formula  space group  case  functional  result
La3Ni2Ga2N3 (101)  I4/mmm  -  ML-RPBE  adsorption energy of H by RPBE -0.61 eV
HgGe2Bi2  P21/m  (101) surface  ML-RPBE  adsorption energy of COOH by RPBE 0.10 eV
Ca4Cu3Ge  Pmm2  (001) surface  an ML model of the study of adsorption in HSE06 (starting from r²SCAN's structures)  adsorption energy of H by HSE06 -0.50 eV
ScZrOs2 (110)  Fm-3m  -  ML-RPBE  adsorption energy of OH by RPBE -1.47 eV
Ca8Ga (301)  I4/mmm  -  ML-RPBE  adsorption energy of H by RPBE -0.72 eV
CaCoRh4AuSn  Pmmn  (001) surface  ML-RPBE  adsorption energy of OH by RPBE -0.52 eV
TcSiO4 (010)  Cmmm  -  an ML model of the study of adsorption in HSE06 (starting from r²SCAN's structures)  adsorption energy of HCOO by HSE06 -0.91 eV
CaTi5O11 (001)  Pnma  -  an ML model of the study of adsorption in HSE06+D4 (starting from r²SCAN's structures)  adsorption energy of F by HSE06+D4 1.40 eV
Ti2PdSn (112)  Immm  -  ML-r2SCAN meta-GGA  adsorption energy of N by r2SCAN -2.41 eV
FRh3O6 (10-1)  C2/m  -  ML-RPBE  adsorption energy of O by RPBE 2.44 eV
Pd8Ge (301)  I4/mmm  -  an ML model of the study of adsorption in HSE06 (starting from r²SCAN's structures)  adsorption energy of H by HSE06 -0.67 eV
Co2Rh3 (0001)  R-3m  -  an ML model of the study of adsorption in HSE06 (starting from r²SCAN's structures)  adsorption energy of F by HSE06 0.42 eV
La5Ru19Bi12 (10-11)  P-62m  -  ML-RPBE  adsorption energy of H by RPBE -0.60 eV
Zr2SiC (10-12)  P63/mmc  -  an ML model of the study of adsorption in HSE06 (starting from r²SCAN's structures)  adsorption energy of H by HSE06 -1.26 eV
Mn4GaC2  Cmcm  (130) surface  ML-RPBE  adsorption energy of C by RPBE 2.10 eV
CrI (0001)  R-3m  -  an ML model of the study of adsorption in HSE06 (starting from r²SCAN's structures)  adsorption energy of H by HSE06 0.47 eV
ZnIn2GeN4 (110)  Pna21  -  ML-RPBE  adsorption energy of CO by RPBE -0.84 eV
Ge3AsTe4 (210)  Pmn21  -  an ML model of the study of adsorption in HSE06 (starting from r²SCAN's structures)  adsorption energy of H by HSE06 0.03 eV
Rh3SnSc (001)  P4/mbm  -  an ML model of the study of adsorption in HSE06+D4 (starting from r²SCAN+rVV10's structures)  adsorption energy of O by HSE06+D4 0.04 eV
Ta4W3Rh (112)  Pmmm  -  ML-RPBE  adsorption energy of OH by RPBE -1.48 eV
Ti6Fe5Ir (011)  Immm  -  ML-r2SCAN meta-GGA  adsorption energy of CO by r2SCAN -2.79 eV
V7Cr  I4/mmm  (112) surface  ML-r2SCAN meta-GGA  adsorption energy of NH3 by r2SCAN -1.19 eV
InGaSiO3 (221)  Cmc21  -  ML-RPBE  adsorption energy of H by RPBE 0.03 eV
LiMg2Ag  Fm-3m  (331) surface  ML-RPBE  adsorption energy of CO by RPBE -0.40 eV
Ca6IrZn2  P21/c  (010) surface  ML-r2SCAN meta-GGA  adsorption energy of H2O by r2SCAN -0.89 eV
LaPd2Sn (100)  Pnma  -  an ML model of the study of adsorption in HSE06 (starting from r²SCAN's structures)  adsorption energy of N by HSE06 -0.16 eV
Gd2BO2 (103)  I4/mmm  -  ML-RPBE  adsorption energy of C by RPBE 2.47 eV
ZnMg3O4  R-3m  (10-14) surface  an ML model of the study of adsorption in HSE06 (starting from r²SCAN+rVV10's structures)  adsorption energy of H by HSE06 1.47 eV
AuNa3N (100)  Pm-3m  -  ML-RPBE  adsorption energy of O by RPBE 0.05 eV
SiFe2  C2/m  (001) surface  an ML model of the study of adsorption in HSE06+D4 (starting from r²SCAN's structures)  adsorption energy of N by HSE06+D4 -0.44 eV
Ba8Sn2P  C2/m  (11-2) surface  ML-r2SCAN meta-GGA  adsorption energy of H by r2SCAN -0.83 eV
NbB4C2N8  I4/mmm  (105) surface  ML-r2SCAN meta-GGA  adsorption energy of F by r2SCAN -1.19 eV